Compound & Method & Remark & Estimated E$_{g}$ (with band tails) [eV] \\
\hline
amorphous 30.4Al$_{2}$O$_{3}$–45.9SrO–18.9SiO$_{2}$–4.7Ta$_{2}$O$_{5}$ (mol%) & ML-HSE06 & a learned potential made the glass & 5.18 \\
amorphous Al55Si38La7 oxynitride with 40% N & ML-HSE06 & a learned potential made the glass & 4.16 \\
amorphous 94.7GeO$_{2}$–5.3Sc$_{2}$O$_{3}$ (mol%) & ML-HSE06 & a learned potential made the glass & 4.76 \\
amorphous 38.9Ta$_{2}$O$_{5}$–40.3SrO–20.8TiO$_{2}$ (mol%) & ML-r2SCAN & a learned potential made the glass & 3.54 \\